# Machine-learning estimates for materials that may not exist

Calculations on Al2BaO4 (P-31m) with ML-r2SCANh (remark: without LO-TO splitting) yield a maximum zone-center phonon frequency (no LO-TO splitting) of 946 1/cm.
With ML-r2SCAN meta-GGA, we obtain for crystalline Ru3W/amorphous Al2O3 (remark: a learned potential made the glass) a rigid work of separation of 1.8 J m⁻².